Approximate values from a learned model for possibly hypothetical materials (not first-principles results)

| Formula | Symmetry | System | Theory | Monoisotopic lattice thermal conductivity [W/m·K] |
|---|---|---|---|---|
| gallium aluminum nitride (Ga₂₆AlN₂₇) | Fm-3m | at 300 K | ML-DFT (r2SCAN) | 7.9 |